A fitted model's guesses for materials that may not exist (not simulated directly)

ML-r²SCAN+U gives the neutral Co vacancy (V(Co)) in RbAl4CoNiO9 in Cmm2 (Co-rich) a defect formation energy of 5.91 eV. ML-r2SCAN predicts that a neutral Cr vacancy in Nb4Cr2As5 in Ibam (Cr-rich) has a defect formation energy of 0.62 eV. ML-r2SCAN predicts that the neutral Ba vacancy (V(Ba)) in Ba2Sc5In3O2 in P1 (Ba-rich) has a defect formation energy of 2.16 eV. ML-r²SCAN+U predicts that the neutral O vacancy (V(O)) in TiMnGePbO6 in P1 (O-rich) has a defect formation energy of 4.01 eV. ML-r2SCAN gives the neutral Ti vacancy (V(Ti)) in SrTiO3 in Pnma (Ti-rich) a defect formation energy of 14.24 eV. ML-r2SCAN predicts that the neutral O vacancy (V(O)) in BeTiO3 in R-3 (O-rich) has a defect formation energy of 6.14 eV. ML-r²SCAN+rVV10 predicts that the neutral P vacancy (V(P)) in CaP in P-62m (P-rich) has a defect formation energy of 2.27 eV. ML-r2SCAN gives the neutral Sm vacancy (V(Sm)) in CsSmW2O8 in P-43m (Sm-rich) a defect formation energy of 15.35 eV. ML-r²SCAN+U gives the neutral Sn vacancy (V(Sn)) in DySnO3 in P21/m (Sn-rich) a defect formation energy of 3.22 eV. ML-r2SCAN predicts that the neutral O vacancy (V(O)) in Pb2Ba(BO3)2 in C2/c (O-rich) has a defect formation energy of 4.99 eV. ML-r2SCAN predicts that the neutral Ti vacancy (V(Ti)) in Ta3Ti6Pt2O15 in Fd-3m (Ti-rich) has a defect formation energy of 2.45 eV. ML-r2SCAN predicts that the neutral Zn vacancy (V(Zn)) in Y3Zn6Si5 in Immm (Zn-rich) has a defect formation energy of 0.01 eV. ML-r²SCAN+U predicts that the neutral O vacancy (V(O)) in Sr4FeRuO8 in Cmmm (O-rich) has a defect formation energy of 3.45 eV. ML-r2SCAN gives the neutral Sn vacancy (V(Sn)) in BaZnSn in P63mc (Sn-rich) a defect formation energy of 2.55 eV. ML-r²SCAN+rVV10 gives the neutral S vacancy (V(S)) in LiSrBiS3 in P21/m (S-rich) a defect formation energy of 2.46 eV. ML-r2SCAN gives the neutral O vacancy (V(O)) in MgTiWO6 in P3 (O-rich) a defect formation energy of 5.44 eV.